Machine-learning estimates, not calculations

1. 4H-SiC (space group P63mc), Cu_i interstitial beside a zirconium atom occupying a carbon site: surrogate HSE06 neutral complex dissociation energy 0.72 eV
2. HfZrO4 (space group Pc), F_O substitutional defect with Sr on the Zr sublattice as its nearest neighbour, an ordered alloy: ML-estimated HSE06 binding energy for all-neutral constituents 4.45 eV
3. zinc-blende GaAs, Al in place of one Ga atom paired with C on the Ga site: surrogate HSE06 equilibrium binding energy at the conduction band's bottom 0.11 eV
4. diamond, Si_C-Fe_i pair: surrogate HSE06 (remark: shallow levels aren't counted) +2/+1 ionization level above the VBM 0.88 eV
5. hexagonal La2O3, -2 state of substitutional C on the La sublattice diffusing with a La vacancy: ML-predicted r2SCAN migration barrier 1.91 eV
6. 2H-MoS2, nearest-neighbor pair of a Co_i interstitial and substitutional Hf on the Mo sublattice: surrogate HSE06 binding energy (positive if they attract) (Hf_Mo(-1) + Co_i(+1) → Hf_Mo–Co_i(0)) 0.7 eV
7. hafnon, HfSiO4, Fe on Hf's site next to interstitial Be: surrogate HSE06 fixed-charge binding energy (q = 0) 3.17 eV
8. wurtzite GaN, Ge on Ga's site next to La on Ga's site: estimated HSE06 binding energy of the complex formed via Ge_Ga(+1) + La_Ga(0) → Ge_Ga–La_Ga(+1) 0.11 eV
9. silicon, Cr_i interstitial beside interstitial Cr: estimated HSE06 fixed-charge binding energy for Cr_i(+1) + Cr_i(+1) → Cr_i–Cr_i(+2) 0.21 eV
10. monoclinic HfO2, Fe atom occupying a Hf site next to K on the Hf site: ML-HSE06 binding energy (attraction positive) for Fe_Hf(-2) + K_Hf(-3) → Fe_Hf–K_Hf(-5) -0.98 eV
11. monoclinic ZrO2, Ag on Zr's site next to Ti on Zr's site: estimated HSE06 (remark: shallow levels aren't counted) -1/-2 thermodynamic level (from VBM) 1.75 eV
12. SiGe, ordered as zinc blende (the real alloy is random), vacant Ge site adjacent to Al substituting for Si: ML-HSE06 binding energy (positive if they attract) (Al_Si(-1) + v_Ge(-1) → Al_Si–v_Ge(-2)) 0.49 eV
13. wurtzite ZnO, Ga_Zn-Li_i pair: surrogate HSE06 pair binding energy at total charge +2 -0.56 eV
14. zinc-blende GaP, nearest-neighbour configuration of F at an interstitial site and the Mo-on-Ga substitution: surrogate HSE06 stabilization energy of the pair in Mo_Ga(-1) + F_i(-1) → Mo_Ga–F_i(-2) -0.02 eV
15. beta-Ga2O3 (space group C2/m), Se on O's site next to Y on Ga's site: surrogate HSE06 (remark: shallow levels aren't counted) ε(+4/+2) measured down from the conduction band edge 3.43 eV
16. zinc-blende ZnS, Al-on-Zn substitution as a nearest neighbour of Lu on the Zn sublattice: surrogate HSE06 pair binding energy at total charge 0 0.58 eV